# Surrogate-model predictions for possibly hypothetical materials

formula, symmetry, system, functional, remark, result
LiP7, I41/acd, "(112) surface, from the bulk band edges", ML-DFT-r2SCAN, -, ionization potential 5.5 eV
(321) Zr6AsCl15 surface, "Im-3m, no. 229", -, ML-DFT-r2SCAN, -, ionization potential 4.9 eV
sodium peroxide (Na2O2), "P63/mmc, no. 194", F-for-O substitution (FO), ML-r²SCAN with HSE06 band edges, further charges may be stable, (+1/0) defect level above the top of the valence band 0.6 eV
"β-(In0.25Ga0.75)2O3/β-Al1.25In0.25Ga0.5O3 interface, pseudomorphic on β-Al0.75Ga1.25O3(−201)", -, -, an ML model of a dielectric-dependent hybrid + SOC, this method failed a lab check, valence-band offset (first layer minus the second layer) 0.5 eV
Sr2Cd(HHfO3)2(HfO3)2, "P1, no. 1", -, ML-r²SCAN and HSE06, -, optical permittivity ε_opt 3.8
Mg2Sn2As3P, "C2, no. 5", Ag-for-Mg substitution (AgMg), ML-r²SCAN+rVV10 with HSE06 band edges, further charges may be stable, (+1/0) defect level above the top of the valence band 0.1 eV
Ag2CdSiTeS3, "Cm, no. 8", -, ML-r²SCAN+rVV10, -, shear modulus G 15 GPa
Sr3SnS6O7, "P21/c, no. 14", -, ML-DFT-r2SCAN, -, bulk modulus B 40 GPa
ZrAuIn, F-43m, "Sn on In's site, in the growth that favours it most", ML-r²SCAN with HSE06 band edges, further charges may be stable, formation energy ΔE_f with the Fermi level at the center of the bandgap -0.3 eV
Nb4CoGa, "Cmmm, no. 65", -, ML-DFT-r2SCAN, -, shear modulus G 72 GPa
Al2SnS4, P21/c, -, "ML-HSE06, on the structure from r²SCAN", -, ε_∞ (HSE06) 5.7
a-B9Co80Hf11, -, -, ML-DFT-r2SCAN, a learned potential made the glass, density (d) 9.8 g/cc
Ni(111)/B2O3(01−11) interface, -, -, ML-r²SCAN+rVV10 with HSE06 band edges, -, Schottky barrier Φ_n 3.4 eV
(100) Eu24Ni7PdO32 surface, "C2/m, no. 12", -, ML-DFT-r2SCAN, -, γ_surf 0.8 J m⁻²
P63/mmc Ta2AlC(0001) on I-42d CuBS2(110), -, -, ML-r²SCAN+rVV10, this method failed a lab check, work of separation 2.9 J m⁻²
"AlSb/AlGaSb (68.75% Al) interface, pseudomorphic on InP(001)", -, -, ML-HSE06 + SOC, this method failed a lab check, conduction-band offset (second layer minus the first layer) 0.0 eV
LaAlO3/LaAl0.25Sc0.75O3 on KTaO3(001), -, -, an ML model of a dielectric-dependent hybrid + SOC, this method failed a lab check, valence-band offset (first layer minus the second layer) 0.1 eV
I41/a BaWO4(001) on Pnnm RuSb2(010), -, -, ML-r²SCAN+rVV10, this method failed a lab check, work of separation 0.3 J m⁻²
C8H14Br2N2, Cmce, -, ML-r²SCAN+rVV10, -, estimated bandgap energy 3.6 eV
Bi7FeSb24S48, "P1, no. 1", -, ML-r²SCAN+rVV10, -, bulk modulus B 26 GPa
LaH2Br, "Cmcm, no. 63", -, ML-r²SCAN+rVV10, -, effective mass of a hole (m*_h) 0.7 m0
RhB2C2, "P4/mbm, no. 127", -, ML-DFT-PBEsol, -, room-temperature resistivity 14 μΩ cm
Rb2Ra6GaTa3Nb6O30, "P2/m, no. 10", -, ML-DFT-r2SCAN, -, estimated bandgap energy 0.9 eV
CuFeGdO6, "Cc, no. 9", -, ML-r²SCAN+U, -, effective mass of a hole (m*_h) 7 m0